All results below come from a machine-learned surrogate that estimates what the named method would give; none is a calculation or measurement. Some random noise has been added.

For a system consisting of Cd(0001) in contact with HfO₂(110) (polar orthorhombic hafnia type) across an interface containing 13.7 aluminum atoms per square nanometre (remark: this method failed a lab check: a work of adhesion's change between two substrates), the estimated r2SCAN+rVV10 relaxed work of adhesion is 1.3 J/m2.
Method: estimated HSE06 hybrid DFT; property: binding energy (positive if they attract) (between neutral defects); structure: the (Be_Si + Li_i) complex in zinc-blende Si0.5Ge0.5 (alloy in an ordered configuration); value: 1.9 eV.
Note that the estimated r2SCAN meta-GGA interfacial work of separation (both surfaces relaxed, impurity retained by the one that binds it more strongly) for Ti(0001) bonded to Ga-terminated 211 MAX-type Ti₂GaC(0001) with a sheet density of 8.8e14 manganese atoms per cm² in between (remark: not checked against measurements) is about 4.1 J/m2.
According to estimated HSE06 hybrid DFT, the E_b for neutral defects (energy released on pairing) for Sr on Si's site next to interstitial Ta in diamond cubic Si (Fd-3m) equals about 2.4 eV.
Note that the estimated r2SCAN meta-GGA interfacial segregation energy for interstitial oxygen at the interface between PtGe and Si(001) (remark: an idealized interface) is about 0.14 eV.
The estimated HSE06 hybrid DFT result for the interstitial binding energy (relative to the existing neutral cluster and a distant neutral interstitial, positive if bound) of an extra vanadium atom between lattice sites attached to a vacancy with four Te on neighbouring lattice sites in Si is 0.1 eV.
For the Cl-Ti pair (Cl_O–Ti_i) in bixbyite In2O3 (Ia-3), the complex binding energy (energy released on pairing) for neutral pair from neutral constituents at the estimated HSE06 hybrid DFT level of theory is about -0.86 eV.
Within the estimated r2SCAN meta-GGA approximation, the relaxed separation energy per unit area for an interface holding a sheet density of 1.2e15 chromium atoms per cm² between RuAl(110) and Re-terminated rhenium diboride-type ReB₂(0001) (remark: not checked against measurements) takes the value 4.5 J/m2.
Checked the estimated r2SCAN meta-GGA dopant segregation energy (positive if the dopant prefers the semiconductor interior to every interface site) for one manganese atom in an interstitial position at the SiGe(001) face beneath a layer of a-Ti₀.₈B₀.₂O₁.₆₃N₀.₁₈ (remark: an idealized interface; a learned potential made the glass) and got about -0.3 eV.
With estimated r2SCAN meta-GGA, the segregation energy (best interface site versus semiconductor bulk, negative values favour pile-up) for indium at a site normally held by Si at the Zr₃Ga₂/Si(001) interface (remark: an idealized interface) is -1.23 eV.
The estimated HSE06 hybrid DFT functional places the sequential binding energy (energy with which the preformed neutral cluster holds one further neutral interstitial) for a vacancy decorated with four Se on adjacent substitutional sites in Si-I after capturing interstitial fluorine at 1.62 eV.
